Machine-learning estimates, not calculations

- hexagonal GaN, complex of a carbon atom occupying a gallium lattice site and the iron interstitial: ML-estimated HSE06 (remark: shallow levels aren't counted) donor level (+/0) above Ev 3.12 eV
- monoclinic HfO2, complex of the oxygen self-interstitial and the vanadium interstitial: ML-predicted HSE06 (remark: shallow levels aren't counted) double acceptor level (-/2-) above Ev 4.57 eV